1. Al2Si2O7 (P2/c), 300 K: ML-r²SCAN+U isotopically pure lattice thermal conductivity 20.6 W/(m K)
2. strontium hydrogen selenite (Sr(HSeO3)2) (P-1), interstitial oxygen: ML-r²SCAN with HSE06 band edges (remark: further charges may be stable) transition level above valence band (+1/0) 1.22 eV
3. La3AuZn8 (R3m): ML-DFT (r2SCAN) formation energy -0.34 eV/atom
4. Fm-3m PbTe(100) on Pnnm RuP2(010): ML-r²SCAN+rVV10 (remark: this method failed a lab check) work of separation 0.81 J/m²
5. Hg2SiS4 (C2): ML-DFT (r2SCAN) shear modulus 16.9 GPa
6. La3GaC(100) slab (Pm-3m): ML-DFT (r2SCAN) surface energy 0.69 J/m2
7. HgGaSbTe (R3m): ML-r²SCAN+rVV10, quasi-harmonic to first order mean linear thermal expansion at 300 K by r2SCAN 5.7 10⁻⁶/K
8. Re4VN (Pmm2): ML-r²SCAN, quasi-harmonic to first order mean linear thermal expansion at 300 K by r2SCAN 5.3 10⁻⁶/K
9. Cs3In6Sb2As4 (Immm): ML-r²SCAN+rVV10 shear modulus 12.3 GPa
10. CoWO3(SeO4) (Pbcm): ML-r²SCAN+U predicted band gap 2.94 eV
11. BLaS3 (Cmc21), interstitial sulfur: ML-r²SCAN+rVV10 with HSE06 band edges (remark: further charges may be stable) transition level above valence band (+1/0) 0.57 eV
12. BaSi4Se9 (P321): ML-DFT (r2SCAN) mean linear thermal expansion at 300 K 12.1 ppm/K
13. ScPtSb (F-43m), 300 K: ML-DFT (r2SCAN) isotopically pure lattice thermal conductivity 13.1 W/(m K)
14. (SiO2)0.787(Al2O3)0.093(TiO2)0.12 glass: ML-DFT (r2SCAN) (remark: a learned potential made the glass) formation energy -2.96 eV/atom
15. CoAl (110) on a Si2N2O (010) (sinoite type) substrate: ML-r²SCAN+rVV10 (remark: this method failed a lab check) work of separation 2.19 J/m²
16. GaNbO3 (P21), (001) surface: ML-DFT (r2SCAN) surface energy 0.26 J/m2
17. β-In0.25Ga1.75O3/β-Al0.25In0.25Ga1.5O3 on β-AlIn0.25Ga0.75O3(001): an ML model of a dielectric-dependent hybrid with spin–orbit coupling (remark: this method failed a lab check) hole barrier from the first layer into the second -0.01 eV
18. ruthenium (Ru) (P63/mmc), Ag in dilute solid solution: ML-DFT (r2SCAN) heat of solution from its element 2.03 eV
19. FeCo4Pt3 (I4/mmm): ML-DFT (r2SCAN) plasma frequency 5.85 eV
20. Ti2CCl2/single-layer HfS2 contact: ML-r²SCAN+rVV10 unrelaxed work of separation 0.24 J/m²
21. WIr/β-Ga2O3 (-201) metal-semiconductor junction: ML-r²SCAN with HSE06 band edges (remark: this method failed a lab check) electron barrier 0.35 eV
22. cubic HoHg (110)/hexagonal LiPd (10-10) junction: ML-r²SCAN+rVV10 (remark: this method failed a lab check) work of separation 3.12 J/m²
23. pyrite iridium oxide(111) slab: ML-RPBE adsorption energy of CO by RPBE -1.84 eV
24. β-Al0.5In0.25Ga1.25O3/β-Al1.25Ga0.75O3 on β-Al1.5In0.5O3(001): an ML model of a dielectric-dependent hybrid with spin–orbit coupling (remark: this method failed a lab check) electron barrier from the first layer into the second 0.91 eV
25. Ge1As10Te72S17 glass (at.%): ML-r²SCAN+rVV10 (remark: a learned potential made the glass) Young's modulus 18.5 GPa
26. Ca2GeSiN4 (I-4), carbon dopant on a nitrogen site: ML-hybrid DFT (HSE06) (remark: further charges may be stable) transition level above valence band (0/-1) 1.78 eV
27. Sc20Tc3Ir15Ru (C222): ML-DFT (r2SCAN) formation energy -0.95 eV/atom
28. BaSc4O8(10-1) slab (P-1): ML-DFT (r2SCAN) ionization energy 5.17 eV
29. Pb3O2F (I-4m2): ML-DFT (r2SCAN) phonon-limited resistivity at 300 K 74 μΩ cm
30. SrAl7CrCu2Ge (Cmcm): ML-DFT (r2SCAN) plasma frequency 3.31 eV
31. HTl2CuS2 (Ibam): ML-r²SCAN+rVV10 mean electron effective mass 0.30 m_e
32. strontium oxide (SrO) (P63/mmc), interstitial oxygen, at the allowed chemical potentials that minimize its formation energy: ML-r²SCAN with HSE06 band edges (remark: further charges may be stable) formation energy with Fermi level in mid gap 1.62 eV